crystal & functional & remark & ΔV$_{th}$ [V] \\
\hline
amorphous SiO2/HfO2 with an oxide layer of 75% Sr and 25% Ti & ML-r2SCAN & a learned potential made the glass; this method failed a lab check; the HfO2 is largely crystalline & -0.921 \\
amorphous SiO2/HfO2 with an oxide layer of 75% Ca and 25% Zr & ML-r2SCAN & a learned potential made the glass; this method failed a lab check; the HfO2 is largely crystalline & -0.691 \\
a-SiO$_2$/a-HfO$_2$ interface with Al–Ti oxide interlayer (cation ratio 50:50) & ML-r2SCAN & a learned potential made the glass; this method failed a lab check; the HfO2 is largely crystalline & 0.081 \\
amorphous SiO2/HfO2 with an oxide layer of 50% In and 50% Y & ML-r2SCAN & a learned potential made the glass; this method failed a lab check; the HfO2 is largely crystalline & -0.263 \\
a-SiO$_2$/a-HfO$_2$ interface with Lu–Sc oxide interlayer (cation ratio 50:50) & ML-r2SCAN & a learned potential made the glass; this method failed a lab check; the HfO2 is largely crystalline & -0.188 \\
amorphous SiO$_2$–HfO$_2$ dielectric stack whose Dy–Li–O interlayer contains 3.6×10¹⁴ cations per square centimetre (50% Dy and 50% Li) & ML-r2SCAN & a learned potential made the glass; this method failed a lab check; the HfO2 is largely crystalline & -0.677 \\
a-SiO$_2$/a-HfO$_2$ interface with Ba–Ge oxide interlayer (cation ratio 50:50) & ML-r2SCAN & a learned potential made the glass; this method failed a lab check; the HfO2 is largely crystalline & -0.804 \\
amorphous SiO$_2$–HfO$_2$ dielectric stack whose Ce–Nb–O interlayer contains 3.6×10¹⁴ cations per square centimetre (50% Ce and 50% Nb) & ML-r2SCAN & a learned potential made the glass; this method failed a lab check; the HfO2 is largely crystalline & -0.437 \\
a-SiO$_2$/a-HfO$_2$ interface with Ba–Ca oxide interlayer (cation ratio 75:25) & ML-r2SCAN & a learned potential made the glass; this method failed a lab check; the HfO2 is largely crystalline & -1.278 \\
a-SiO$_2$/a-HfO$_2$ interface with B–Dy oxide interlayer (cation ratio 50:50) & ML-r2SCAN & a learned potential made the glass; this method failed a lab check; the HfO2 is largely crystalline & -0.260 \\
a-SiO$_2$/a-HfO$_2$ interface with Ag–Mg oxide interlayer (cation ratio 50:50) & ML-r2SCAN & a learned potential made the glass; this method failed a lab check; the HfO2 is largely crystalline & -0.789 \\
a-SiO$_2$/a-HfO$_2$ interface with Zr–U oxide interlayer (cation ratio 75:25) & ML-r2SCAN & a learned potential made the glass; this method failed a lab check; the HfO2 is largely crystalline & -0.145 \\
amorphous SiO$_2$–HfO$_2$ dielectric stack whose B–Nb–O interlayer contains 3.6×10¹⁴ cations per square centimetre (50% B and 50% Nb) & ML-r2SCAN & a learned potential made the glass; this method failed a lab check; the HfO2 is largely crystalline & -0.192 \\
a-SiO$_2$/a-HfO$_2$ interface with Li–La oxide interlayer (cation ratio 75:25) & ML-r2SCAN & a learned potential made the glass; this method failed a lab check; the HfO2 is largely crystalline & -0.836 \\
a-SiO$_2$/a-HfO$_2$ interface with Ge–Sn oxide interlayer (cation ratio 75:25) & ML-r2SCAN & a learned potential made the glass; this method failed a lab check; the HfO2 is largely crystalline & -0.081 \\
a-SiO$_2$/a-HfO$_2$ interface with Gd–U oxide interlayer (cation ratio 50:50) & ML-r2SCAN & a learned potential made the glass; this method failed a lab check; the HfO2 is largely crystalline & -0.226 \\
a-SiO$_2$/a-HfO$_2$ interface with Ga–Tl oxide interlayer (cation ratio 50:50) & ML-r2SCAN & a learned potential made the glass; this method failed a lab check; the HfO2 is largely crystalline & -0.747 \\
a-SiO$_2$/a-HfO$_2$ interface with Nb–Y oxide interlayer (cation ratio 50:50) & ML-r2SCAN & a learned potential made the glass; this method failed a lab check; the HfO2 is largely crystalline & -0.198 \\
amorphous SiO2/HfO2 with an oxide layer of 75% Ge and 25% Y & ML-r2SCAN & a learned potential made the glass; this method failed a lab check; the HfO2 is largely crystalline & -0.118 \\
a-SiO$_2$/a-HfO$_2$ interface with Ga–P oxide interlayer (cation ratio 50:50) & ML-r2SCAN & a learned potential made the glass; this method failed a lab check; the HfO2 is largely crystalline & -0.155 \\
a-SiO$_2$/a-HfO$_2$ interface with Dy–B oxide interlayer (cation ratio 75:25) & ML-r2SCAN & a learned potential made the glass; this method failed a lab check; the HfO2 is largely crystalline & -0.310 \\
amorphous SiO2/HfO2 with an oxide layer of 75% Sr and 25% Ce & ML-r2SCAN & a learned potential made the glass; this method failed a lab check; the HfO2 is largely crystalline & -0.912 \\
a-SiO$_2$/a-HfO$_2$ interface with Ac–La oxide interlayer (cation ratio 50:50) & ML-r2SCAN & a learned potential made the glass; this method failed a lab check; the HfO2 is largely crystalline & -0.630 \\
amorphous SiO$_2$/HfO$_2$ with a dipole layer of Cs oxide & ML-r2SCAN & a learned potential made the glass; this method failed a lab check; the HfO2 is largely crystalline & -2.185 \\